Predictions of a model fitted to DFT for known or invented materials (not calculations).

compound, functional, remark, average bond length [angstrom]
amorphous 69.3SiO2–20.9P2O5–5.2Al2O3–4.6Li2O (mol%), ML-r²SCAN+rVV10, a learned potential made the glass, 1.63
amorphous Sn43Zn32Y15Ga10 oxide, ML-r²SCAN+rVV10, a learned potential made the glass, 2.07